compound & symmetry & method & plasma frequency [eV] \\
\hline
Nb2Co2Au & R3m & ML-r2SCAN & 2.52 \\
Pt$_3$Co$_{30}$Zn$_9$Ti$_{28}$Y$_4$ & Ima2 & ML-r2SCAN & 1.58 \\